# Learned estimates of DFT results (not calculations)

crystal  space group  case  theory  remark  result
orthorhombic BiLuO3  Pna2_1, No. 33  neutral Bi monovacancy, Bi-rich conditions  ML-DFT (r2SCAN)  -  formation enthalpy 5.55 eV
hexagonal K5AuP2  P6_3/mmc, No. 194  Tm atom occupying an Au lattice site  ML-hybrid DFT (HSE06)  further charges may be stable; 4f levels left out  (+/0) CTL above the VBM 0.67 eV
Sb (01-12)–WSe2 monolayer interface  -  -  ML-r²SCAN+rVV10 with HSE06 band edges  this method failed a lab check  n-type SBH 0.75 eV
TaRu on ZnS(001)  -  -  ML-r²SCAN with HSE06 band edges  this method failed a lab check  n-type SBH 1.07 eV
TiN (001)/LaOBr (001) (matlockite structure) interface  -  -  ML-r²SCAN+rVV10  this method failed a lab check  work of separation 0.32 J m-2
triclinic WO(PO4)Cl  P-1, No. 2  -  ML-HSE06+D3  -  predicted E_g 3.54 eV
Ni3Si (110) (Pm-3m) deposited on TaN (10-10) (P-6m2)  -  -  ML-r²SCAN+rVV10  this method failed a lab check  work of separation 3.17 J m-2
orthorhombic Zr2TiPd3  Imma, No. 74  -  ML-DFT (r2SCAN)  -  free-carrier plasma frequency 3.69 eV
glassy Ti23.9La11.3O64.8  -  -  ML-r²SCAN with HSE06's shift  a learned potential made the glass; this method failed a lab check  predicted E_g (Tauc) 4.30 eV
monoclinic HgVTeO6  C2/c, No. 15  -  ML-hybrid DFT (HSE06)  -  predicted E_g 2.57 eV
monoclinic Sc2GeS5  C2/m, No. 12  temperature: 300  ML-DFT (r2SCAN)  -  direction-averaged phonon thermal conductivity of the isotopically pure crystal at room temperature from the Boltzmann transport equation with r2SCAN 4.9 W/m·K
ScNi on an AlN (000-1) substrate  -  -  ML-DFT (r2SCAN)  -  specific interfacial energy 1.44 J m-2
LaSn2  P63/mmc  -  ML-DFT (r2SCAN)  -  shear modulus G 22.6 GPa
orthorhombic TbZnCo  Imma, No. 74  (011) slab  ML-DFT (r2SCAN)  -  vacuum work function 2.90 eV
Au (111)/CaWO4 (112) (scheelite structure) interface  -  -  ML-r²SCAN+rVV10  this method failed a lab check  work of separation 0.48 J m-2
AlF3 (01-12) (R-3c) deposited on CaS (100) (Fm-3m)  -  -  ML-r²SCAN+rVV10  this method failed a lab check  work of separation 0.47 J m-2